Properties predicted by machine learning (not calculations)

Task: estimate the ML-DFT-HSE06 result for SiO₂-La₂O₃-TiO₂-MgO glass (13.6 mol% La₂O₃, 12.5 mol% TiO₂ and 5.7 mol% MgO, balance SiO₂) (remark: a learned potential made the glass).
Answer: predicted gap with tail states 4.90 eV

Q: What does ML-DFT-r2SCAN give for orthorhombic CdZn₂O₃ (Imm2, No. 44)?
A: The mean lattice thermal conductivity with one isotope of each element at 300 K by the Boltzmann equation in r2SCAN is 15.7 W/(m K).